Surrogate-model predictions

P4/nmm WO3(001) on Pmc21 AlGaN2(100) [wurtzite (11-20)]; surrogate r²SCAN+rVV10; ideal work of separation 1.1 J/m²
P-3m1 AgScSe2(10-12) on Fm-3m MgSe(100); surrogate r²SCAN+rVV10; ideal work of separation 0.7 J/m²
P4/mmm MnGa(001) on P-3m1 Li2CeP2(10-11); surrogate r²SCAN+rVV10 (remark: this method failed a lab check: work of separation); ideal work of separation 2 J/m²
TiAl₃(001) deposited on ScSb(100); surrogate r²SCAN+rVV10; ideal work of separation 2 J/m²
R-3m KYS2(0001) on Pnma YF3(101); surrogate r²SCAN+rVV10; ideal work of separation 0.3 J/m²
Imma BaAg2(011) on P63/mmc Re(10-10); surrogate r²SCAN+rVV10; ideal work of separation 2.4 J/m²
Pd(111) deposited on ZnSe(111)A; surrogate r²SCAN+rVV10 (remark: this method failed a lab check: work of separation); ideal work of separation 1.4 J/m²
monoclinic MoO₂(101̄) deposited on Ru(101̄1); surrogate r²SCAN+rVV10; ideal work of separation 2.8 J/m²